# Neural-network predictions for possibly hypothetical materials

According to ML-r²SCAN+U, Sr<sub>4</sub>BrVO<sub>8</sub> (space group Cmmm) has a bulk modulus of 93 GPa.

At the ML-r²SCAN+rVV10 level, C<sub>14</sub>H<sub>9</sub>Cu<sub>2</sub>N<sub>5</sub>P<sub>2</sub> (space group P-1) shows a bulk modulus of 19 GPa.

At the ML-DFT (r2SCAN) level, TiZn2 (space group Fm-3m) shows a bulk modulus of 111 GPa.

At the ML-DFT (r2SCAN) level, Al<sub>4</sub>Se<sub>3</sub>S<sub>3</sub> (space group P4/nmm) shows a bulk modulus of 46 GPa.

According to ML-DFT (r2SCAN), Cs3LiAl2Pt2 (space group P4/mmm) has a bulk modulus of 15 GPa.

At the ML-DFT (r2SCAN) level, AlBiAg<sub>2</sub>O<sub>4</sub> (space group Pmn2<sub>1</sub>) shows a bulk modulus of 72 GPa.

At the ML-DFT (r2SCAN) level, Nb<sub>8</sub>SrO<sub>14</sub> (space group Pbam) shows a bulk modulus of 192 GPa.

According to ML-r²SCAN+U, CrFe<sub>2</sub>Sr<sub>3</sub>O<sub>9</sub> (space group P-3m1) has a bulk modulus of 164 GPa.

According to ML-DFT (r2SCAN), V3Sb4Ir7Rh2 (space group Cmcm) has a bulk modulus of 211 GPa.

According to ML-DFT (r2SCAN), Ti15In8Fe2Cu4Rh (space group P4/mmm) has a bulk modulus of 114 GPa.

At the ML-DFT (r2SCAN) level, TiSi<sub>3</sub>Ge<sub>4</sub> (space group Amm2) shows a bulk modulus of 89 GPa.

According to ML-DFT (r2SCAN), TiRh2Ge (space group Cmcm) has a bulk modulus of 202 GPa.

According to ML-DFT (r2SCAN), Ag<sub>4</sub>CoZn<sub>5</sub> (space group P4/mbm) has a bulk modulus of 108 GPa.

According to ML-DFT (r2SCAN), Cr<sub>2</sub>Al<sub>4</sub>Au<sub>3</sub>Sr<sub>2</sub> (space group Cmmm) has a bulk modulus of 76 GPa.

According to ML-DFT (r2SCAN), Hf<sub>4</sub>BeCu<sub>3</sub>Ca<sub>2</sub> (space group P-4m2) has a bulk modulus of 77 GPa.

According to ML-DFT (r2SCAN), LaNi<sub>3</sub>Ca<sub>2</sub>As<sub>4</sub> (space group P-4m2) has a bulk modulus of 91 GPa.